Estimates for ideal, clean interfaces

MoO2(100) with a Cu3Au(111) overlayer / surrogate r2SCAN+rVV10 (remark: this method has passed no lab check, and failed one on pairs that react) / work of separation: 1.6 J/m²
YbHg(100) grown on B6O(10-11) / surrogate r2SCAN+rVV10 (remark: this method failed a lab check: work of separation) / work of separation: 3.2 J/m²